Surrogate-model predictions for possibly hypothetical materials (not calculations)

Co/Nb site exchange in NbCoP [Pnma] (charge: 0) was studied in ML-r2SCAN meta-GGA, where its energy to exchange two nearby atoms equals 3.0 eV.

Rh and Si on each other's sites in CaRhSi2 [Cmcm] (charge: 0) was studied in ML-r2SCAN meta-GGA, where its energy to exchange two nearby atoms equals 1.0 eV.

Within ML-r2SCAN meta-GGA, Sn/Zr site exchange in ZrNiSn [F-43m] (charge: 0) is found to have an energy to exchange two nearby atoms of 4.7 eV.

Within ML-r²SCAN+U, Cr and Te on each other's sites in BiCrTeO6 [P-31c] (charge: 0) is found to have an energy to exchange two nearby atoms of 2.3 eV.

Sr/Sc site exchange in SrScIrTe6 [P-31c] (charge: 0) was studied in ML-r2SCAN meta-GGA, where its energy to exchange two nearby atoms equals 1.1 eV.

Within ML-r2SCAN meta-GGA, Cu and Zn on each other's sites in Ca9Cu2Zn4O14 [C2/m] (charge: 0) is found to have an energy to exchange two nearby atoms of 1.3 eV.

As and Te on each other's sites in Hg5TeAs4 [I4/mmm] (charge: 0) was studied in ML-r2SCAN meta-GGA, where its energy to exchange two nearby atoms equals 0.1 eV.

Within ML-r²SCAN+U, Mo/Ca site exchange in Ca2CuMoO6 [P2_1/c] (charge: 0) is found to have an energy to exchange two nearby atoms of 3.1 eV.

Within ML-r2SCAN meta-GGA, Ni and Pt on each other's sites in Y3Cd2Ni10Pt15Au10 [I4/mmm] (charge: 0) is found to have an energy to exchange two nearby atoms of -0.1 eV.

Within ML-r2SCAN meta-GGA, Si/Ti site exchange in Ti5Si2C3 MAX phase (charge: 0) is found to have an energy to exchange two nearby atoms of 4.1 eV.

Ca/Cr site exchange in CaCrO4 [Cmcm] (charge: 0) was studied in ML-r²SCAN+U, where its energy to exchange two nearby atoms equals 6.0 eV.

Y and P on each other's sites in Y4PTe3 [I4/mmm] (charge: 0) was studied in ML-r²SCAN+rVV10, where its energy to exchange two nearby atoms equals 5.5 eV.

Ir/Sc site exchange in Sc2IrB6 [Pbcm] (charge: 0) was studied in ML-r2SCAN meta-GGA, where its energy to exchange two nearby atoms equals 3.9 eV.

Fe/Nb site exchange in FeNb3S6 [P6_322] (charge: 0) was studied in ML-r2SCAN meta-GGA, where its energy to exchange two nearby atoms equals 1.8 eV.

P and C on each other's sites in Co4Al2CP [P4mm] (charge: 0) was studied in ML-r2SCAN meta-GGA, where its energy to exchange two nearby atoms equals 1.4 eV.

Al/La site exchange in La3AlN [P6_3/mmc] (charge: 0) was studied in ML-r2SCAN meta-GGA, where its energy to exchange two nearby atoms equals 3.0 eV.